# Output of a DFT surrogate for materials that may not exist (not first-principles results)

RuAl (110) on a Si2N2O (010) substrate; ML-r²SCAN+rVV10 (remark: this method failed a lab check); W_sep: 2.39 J m⁻²
C6Ca2S2Tl (No. 160); ML-PBEsol; formation energy: -0.60 eV atom⁻¹